The numbers that follow are not calculations or measurements: all are machine-learned estimates of what the specified method would give. Some random noise has been added.

Checked the ML-estimated r2SCAN segregation energy per atom (most stable interface position minus a position inside the semiconductor) for an interstitial Co atom at the Si(001) face beneath a layer of Tl (hcp) (remark: an idealized interface) and got -1.1 eV.
Note on the Au(001)/VB(111) (CrB structure) junction incorporating 7.6 B atoms per square nanometre (remark: not checked against measurements): impurity-modified work of separation with ML-estimated r2SCAN is about 2.25 J/m2.
System: a single O vacancy immediately neighbouring Mo occupying one Ga site in β-Ga2O3; functional: ML-estimated HSE06; pair binding energy (energy of the isolated neutral defects minus that of the neutral pair): -0.5 eV.
For substitutional H on the C site immediately neighbouring the Sb_C substitutional defect in C (Fd-3m) (remark: all defects neutral), the pairwise binding energy at the ML-estimated HSE06 level of theory is 9.3 eV.
For reference, the ML-estimated r2SCAN+rVV10 relaxed work of separation for a layer of TiN(001) on a substrate of rutile-type OsO2(110) with N at an areal density of 5.0 nm^-2 sandwiched between them (remark: this method has passed no lab check, and failed one on pairs that react) is 3.1 J/m².
The ML-estimated r2SCAN result for the work of separation of Tl(0001) on MnP-type PtSi(011) with an amount of B equivalent to 0.55 ML where the two meet (remark: not checked against measurements) is 1.02 J/m2.
